Approximate values: calculated results with some random noise added.

The table lists the approximate DFT-HSE06 (0/−1) thermodynamic transition level above the valence band edge for the W-Al pair (WHf–AlZr) in ordered Hf0.5Zr0.5O2 (Pc, alloy in an ordered configuration) as 4.01 eV.
The (+2/+1) thermodynamic transition level above the valence band edge obtained with approximate PBE0 for Si on Hf's site next to interstitial N in monoclinic HfO2 (P21/c) is about 2.85 eV.
Property: (+2/+1) thermodynamic transition level above the valence band edge; system: an oxygen divacancy (VO–VO) in monoclinic HfO2; approximate DFT-r2SCAN value: about 2.6 eV.
The approximate DFT-HSE06 value of the (0/−2) thermodynamic transition level above the valence band edge for the Sr-Mg pair (SrHf–MgHf) in o-HfO2 (Pca2_1) (remark: the host may rearrange around Mg_Hf–Sr_Hf(0); the host may rearrange around Mg_Hf–Sr_Hf(-2)) is about 2.18 eV.
For As substituting for Ge (AsGe) in argutite (GeO2), approximate PBE0 gives the (+1/−1) thermodynamic transition level above the valence band edge as 4.02 eV.
We consider the Sr-Sr pair (SrLa–SrLa) in A-type La2O3 (remark: the host may rearrange around Sr_La–Sr_La(+1); a lower state of Sr_La–Sr_La(+1) may be missing; the host may rearrange around Sr_La–Sr_La(0)), for which the approximate DFT-HSE06 (+1/0) thermodynamic transition level above the valence band edge is 0.4 eV.
Our approximate DFT-r2SCAN estimate of the (+1/−1) thermodynamic transition level above the valence band edge for the H-Hf pair (H(i)–Hf(Zr)) in monoclinic ZrO2 (P2_1/c) is about 2.99 eV.
For O vacancy in HfO2 (Pca21), we find the approximate DFT-HSE06 (+2/+1) thermodynamic transition level above the valence band edge to be 3.2 eV.
